Machine-learning estimates, not calculations

HfO₂ (hafnium oxide) in Pca2₁, pair made of the Li interstitial and the Na interstitial | ML-predicted DFT-HSE06 | association energy (Fermi level at the conduction band minimum, > 0 is attractive) 0.42 eV
diamond cubic silicon in Fd3̄m, pair made of a substitutional As dopant and the Na interstitial | estimated DFT-HSE06 | association energy (As_Si• + Naᵢ• → (As_Si–Naᵢ)••, > 0 is attractive) -0.46 eV
low quartz (silica), pair made of a Ga atom occupying a Si lattice site and the H interstitial | surrogate DFT-HSE06 | association energy (Ga_Si′ + Hᵢ′ → (Ga_Si–Hᵢ)′′, > 0 is attractive) -0.81 eV
4H-silicon carbide, pair made of a Cl atom occupying a C lattice site and a Sb atom occupying a Si lattice site | ML-DFT-HSE06 | association energy (neutral defects, > 0 is attractive) 1.42 eV